Compound & Space group & Functional & Maximum integrated spin magnetization within an atomic sphere [μB] \\
\hline
Ba₅SnNi₄ & P4/mmm, no. 123 & ML-r2SCAN meta-GGA & 0.47 \\
RaCrIrO₆ & C2, no. 5 & ML-r2SCAN meta-GGA & 1.52 \\